## Bi₆AsO₁₂ in R-3, #148
ML-r2SCAN results
ε2 at 1.5 eV excluding the intraband (Drude) term: 0.92

## Mn₂Ga₂Pb in P-3m1, #164
ML-r2SCAN results
ε2 at 1.5 eV excluding the intraband (Drude) term: 28.2

## CaYZnCo in R-3m, #166
ML-r²SCAN+rVV10 results
ε2 at 1.5 eV excluding the intraband (Drude) term: 19.1

## Zr₆In₅Sn in Immm, #71
ML-r2SCAN results
ε2 at 1.5 eV excluding the intraband (Drude) term: 17.9

## ScNi₅B₂ in Immm, #71
ML-r2SCAN results
ε2 at 1.5 eV excluding the intraband (Drude) term: 34.9

## YSc₂Zn₅ in P2/m, #10
ML-r2SCAN results
ε2 at 1.5 eV excluding the intraband (Drude) term: 22.9

## Mg2NiIn in I4mm
ML-r2SCAN results
ε2 at 1.5 eV excluding the intraband (Drude) term: 24.5

## NbZnIn₂ in P4/mmm, #123
ML-r2SCAN results
ε2 at 1.5 eV excluding the intraband (Drude) term: 15.6

## Sn₄AsTe₂S in P2/m, #10
ML-r2SCAN results
ε2 at 1.5 eV excluding the intraband (Drude) term: 50.1

## Pb2Pt2Zn in C2/c
ML-r2SCAN results
ε2 at 1.5 eV excluding the intraband (Drude) term: 29.6

## Mg2Zr2NAgAu2 in R3m
ML-r2SCAN results
ε2 at 1.5 eV excluding the intraband (Drude) term: 17.1

## RhPdBi₂ in P-3m1, #164
ML-r2SCAN results
ε2 at 1.5 eV excluding the intraband (Drude) term: 23.0